Estimated by a model fitted to DFT

| compound | system | theory | result |
|---|---|---|---|
| TiSi2 | Re_Si-V_Si pair, C54 | surrogate r2SCAN | hopping barrier for long-range diffusion 1.67 eV |
| AlN | Cr in interstitial configuration with charge +1, wurtzite | ML-predicted r2SCAN | migration barrier 2.14 eV |